A fitted model's guesses for possibly hypothetical materials (not calculations)

BaTiF6 in R-3m, O on F's site, in the growth that favours it most by ML-r2SCAN with HSE06 band edges (remark: further charges may be stable) → formation energy with Fermi level at valence band top (charge +2) -1.02 eV
Mg4BeSe5 in I-4, No. 82, interstitial magnesium, under the most favorable growth conditions for the defect by ML-r2SCAN+rVV10 with HSE06 band edges (remark: further charges may be stable) → formation energy with Fermi level at valence band top (charge +2) -2.67 eV
RbDyS2 in R-3m, No. 166, oxygen atom occupying a sulfur lattice site, under the most favorable growth conditions for the defect by ML-r2SCAN+rVV10 with HSE06 band edges (remark: further charges may be stable) → formation energy with Fermi level at valence band top (charge +2) 1.19 eV
CaMg(AsO4)F in C2/c, S on F's site, in the growth that favours it most by ML-r2SCAN with HSE06 band edges (remark: further charges may be stable) → formation energy with Fermi level at valence band top (charge +2) -1.06 eV
Cs5Na3Ag2O5 in Pnma, No. 62, nitrogen atom occupying an oxygen lattice site, under the most favorable growth conditions for the defect by ML-r2SCAN+rVV10 with HSE06 band edges (remark: further charges may be stable) → formation energy with Fermi level at valence band top (charge +2) 2.19 eV
Bi6CoS7(PS4)2 in C2, No. 5, cobalt on the bismuth site, under the most favorable growth conditions for the defect by ML-r2SCAN with HSE06 band edges (remark: further charges may be stable) → formation energy with Fermi level at valence band top (charge +2) 0.79 eV
ordered Sn0.0625Si0.9375S2 in I-4, No. 82, vacancy on the silicon sublattice, under the most favorable growth conditions for the defect by ML-r2SCAN+rVV10 with HSE06 band edges (remark: further charges may be stable) → formation energy with Fermi level at valence band top (charge +2) 0.63 eV
KSiTe in R-3m, No. 166, vacancy on the potassium sublattice, under the most favorable growth conditions for the defect by ML-r2SCAN+rVV10 with HSE06 band edges (remark: further charges may be stable) → formation energy with Fermi level at valence band top (charge +2) 1.40 eV
LiGe2N3 in Cmc21, No. 36, germanium on the lithium site, under the most favorable growth conditions for the defect by ML-r2SCAN with HSE06 band edges (remark: further charges may be stable) → formation energy with Fermi level at valence band top (charge +2) -0.83 eV
titanium dioxide in R-3m, No. 166, vacancy on the titanium sublattice, under the most favorable growth conditions for the defect by ML-r2SCAN+rVV10 with HSE06 band edges (remark: further charges may be stable) → formation energy with Fermi level at valence band top (charge +2) 3.86 eV
MgCa2Te3 in Imm2, No. 44, vacancy on the magnesium sublattice, under the most favorable growth conditions for the defect by ML-r2SCAN+rVV10 with HSE06 band edges (remark: further charges may be stable) → formation energy with Fermi level at valence band top (charge +2) 1.14 eV
cadmium selenide in P63mc, No. 186, phosphorus atom occupying a selenium lattice site, under the most favorable growth conditions for the defect by ML-r2SCAN+rVV10 with HSE06 band edges (remark: further charges may be stable) → formation energy with Fermi level at valence band top (charge +2) 1.38 eV
nickel stannate in Pnma, No. 62, tin on the nickel site, under the most favorable growth conditions for the defect by ML-r2SCAN with HSE06 band edges (remark: further charges may be stable) → formation energy with Fermi level at valence band top (charge +2) -3.68 eV
Zn2GeSiAs4 in I-4, No. 82, vacancy on the silicon sublattice, under the most favorable growth conditions for the defect by ML-r2SCAN with HSE06 band edges (remark: further charges may be stable) → formation energy with Fermi level at valence band top (charge +2) 1.67 eV
barium zirconium sulfide in Pnma, No. 62, nitrogen atom occupying a sulfur lattice site, under the most favorable growth conditions for the defect by ML-r2SCAN+rVV10 with HSE06 band edges (remark: further charges may be stable) → formation energy with Fermi level at valence band top (charge +2) 0.73 eV
ferric titanate in Pnma, No. 62, vacancy on the oxygen sublattice, under the most favorable growth conditions for the defect by ML-r2SCAN with HSE06 band edges (remark: further charges may be stable) → formation energy with Fermi level at valence band top (charge +2) -3.68 eV